Machine-learning estimates, not calculations

| compound | symmetry | case | theory | migration barrier [eV] |
|---|---|---|---|---|
| 4H-SiC | P6_3mc | V_Si-mediated Nb_Si diffusion, 2- charge state | surrogate r²SCAN | 3.49 |